Machine-learning estimates, not calculations

At the estimated r²SCAN+rVV10 level, the Ti2AlN(0001)/GeS(100) interface (remark: this method failed a lab check: work of separation) shows an ideal work of separation of 2.87 J/m2.
According to estimated r²SCAN+rVV10, the Mo2C(111)/Mo3Te4(01-12) interface has an ideal work of separation of 1.77 J/m2.
According to estimated r²SCAN+rVV10, the WC(10-11)/Zr2Se(010) interface has an ideal work of separation of 3.71 J/m2.
According to estimated r²SCAN+rVV10, Fd-3m TiW(100) [bcc (100)] on Pnnm CuSe2(101) has an ideal work of separation of 4.64 J/m2.
At the estimated r²SCAN+rVV10 level, the ZrAl3(101)/MgB2(0001) interface shows an ideal work of separation of 4.88 J/m2.
At the estimated r²SCAN+rVV10 level, the Tm(10-11)/Rb2SnCl6(111) interface (remark: this method failed a lab check: work of separation) shows an ideal work of separation of 2.16 J/m2.
According to estimated r²SCAN+rVV10, the VB2(10-11)/Ti2GaC(0001) interface has an ideal work of separation of 4.72 J/m2.
According to estimated r²SCAN+rVV10, the LaNi2(111)/Mg2Si(110) interface (remark: this method failed a lab check: work of separation) has an ideal work of separation of 1.83 J/m2.
According to estimated r²SCAN+rVV10, the ZnAs(010)/KMgF3(110) interface has an ideal work of separation of 0.39 J/m2.
According to estimated r²SCAN+rVV10, Fd-3m YNi2(100) on P4/nmm BiOCl(001) (remark: this method failed a lab check: work of separation) has an ideal work of separation of 0.83 J/m2.
At the estimated r²SCAN+rVV10 level, the hexagonal NbN(10-10)/Rb2PtS2(001) interface (remark: this method failed a lab check: work of separation) shows an ideal work of separation of 0.59 J/m2.
At the estimated r²SCAN+rVV10 level, the PtSi(101)/β-Co(110) interface shows an ideal work of separation of 3.56 J/m2.